compound  method  remark  estimated E_Tauc [eV]
amorphous Si79N18Y3 oxynitride with 55% N  ML-r2SCAN with HSE06's shift  a learned potential made the glass; this method failed a lab check  4.60
aluminum silicon boron zirconium oxide glass (Si/(Al+Si+B+Zr) = 0.34, B/(Al+Si+B+Zr) = 0.17, Zr/(Al+Si+B+Zr) = 0.09)  ML-r2SCAN with HSE06's shift  a learned potential made the glass; this method failed a lab check  5.85
zirconium bismuth niobium oxide glass (Bi/(Zr+Bi+Nb) = 0.25, Nb/(Zr+Bi+Nb) = 0.15)  ML-r2SCAN with HSE06's shift  a learned potential made the glass; this method failed a lab check  3.97
amorphous As10Sb15Se75  ML-r2SCAN with HSE06's shift  a learned potential made the glass; this method failed a lab check  1.31
amorphous Ga77Al20P3 oxide  ML-r2SCAN with HSE06's shift  a learned potential made the glass; this method failed a lab check  3.69
S-Ge-Sb glass (14 at.% Ge and 5 at.% Sb, balance S)  ML-r2SCAN with HSE06's shift  a learned potential made the glass; this method failed a lab check  2.29
amorphous Hf69Ti31 oxide  ML-r2SCAN with HSE06's shift  a learned potential made the glass; this method failed a lab check  4.28
HfAlBaON glass (18.8 at.% Hf, 12.4 at.% Al, 8.8 at.% Ba, 49.8 at.% O and 10.2 at.% N)  ML-r2SCAN with HSE06's shift  a learned potential made the glass; this method failed a lab check  4.19
hafnium barium indium tungsten oxide glass (Ba/(Hf+Ba+In+W) = 0.26, In/(Hf+Ba+In+W) = 0.23, W/(Hf+Ba+In+W) = 0.06)  ML-r2SCAN with HSE06's shift  a learned potential made the glass; this method failed a lab check  4.46
germanium silicon tungsten zirconium oxide glass (Si/(Ge+Si+W+Zr) = 0.28, W/(Ge+Si+W+Zr) = 0.12, Zr/(Ge+Si+W+Zr) = 0.05)  ML-r2SCAN with HSE06's shift  a learned potential made the glass; this method failed a lab check  4.95
amorphous Ta46Zr24Hf21Mo9 oxide  ML-r2SCAN with HSE06's shift  a learned potential made the glass; this method failed a lab check  4.35
IGTO glass (Sn:In:Ga = 49:32:19)  ML-r2SCAN with HSE06's shift  a learned potential made the glass; this method failed a lab check  2.26
amorphous Si12Mg6S82  ML-r2SCAN with HSE06's shift  a learned potential made the glass; this method failed a lab check  2.58
amorphous In72Cu14W14 oxide  ML-r2SCAN with HSE06's shift  a learned potential made the glass; this method failed a lab check  2.98
amorphous Sb66Ba24W10 oxide  ML-r2SCAN with HSE06's shift  a learned potential made the glass; this method failed a lab check  3.68
amorphous Ge11Se85Sb4  ML-r2SCAN with HSE06's shift  a learned potential made the glass; this method failed a lab check  1.52
amorphous Sb57As6Se20Te17  ML-r2SCAN with HSE06's shift  a learned potential made the glass; this method failed a lab check  0.42
amorphous Mo97La3 oxide  ML-r2SCAN with HSE06's shift  a learned potential made the glass; this method failed a lab check  3.91
hafnium lanthanum strontium oxide glass (La/(Hf+La+Sr) = 0.3, Sr/(Hf+La+Sr) = 0.15)  ML-r2SCAN with HSE06's shift  a learned potential made the glass; this method failed a lab check  5.44
lead silicon titanium oxide glass (Si/(Pb+Si+Ti) = 0.35, Ti/(Pb+Si+Ti) = 0.05)  ML-r2SCAN with HSE06's shift  a learned potential made the glass; this method failed a lab check  3.56
Sn-Zr-O glass (cation ratio Sn:Zr = 85:15)  ML-r2SCAN with HSE06's shift  a learned potential made the glass; this method failed a lab check  2.70
amorphous Hf63Sb37 oxide  ML-r2SCAN with HSE06's shift  a learned potential made the glass; this method failed a lab check  4.18
SiAlON glass (31.1 at.% Si, 8.3 at.% Al, 32.7 at.% O and 27.9 at.% N)  ML-r2SCAN with HSE06's shift  a learned potential made the glass; this method failed a lab check  5.28
amorphous Zr51Ta39K10 oxide  ML-r2SCAN with HSE06's shift  a learned potential made the glass; this method failed a lab check  4.87